# Estimates from a network trained on simulations for real and hypothetical materials (not first-principles results)

## lithium tantalum nickel hydride Li6Ta8Ni5H28 in Cmc2_1
ML-DFT-PBEsol results
bulk modulus: 124 GPa

## Tl3InSb2S2Se4 in C2/m
ML-DFT-r2SCAN results
bulk modulus: 33 GPa

## strontium scandium niobium oxide Sr2ScNbO6 in P2_1/c
ML-DFT-r2SCAN results
bulk modulus: 162 GPa

## Al-Cu-Be compound Al4CuBe2 in I4/mmm
ML-DFT-r2SCAN results
bulk modulus: 103 GPa

## Li2AlNF2 in P4/nmm
ML-DFT-r2SCAN results
bulk modulus: 113 GPa

## K2Zr3Zn4F22 in P-1
ML-DFT-r2SCAN results
bulk modulus: 39 GPa

## BaSrNi4Te2S12 in R3
ML-r²SCAN+U results
bulk modulus: 49 GPa

## strontium gold fluoride SrAuF4 in Imm2
ML-DFT-r2SCAN results
bulk modulus: 62 GPa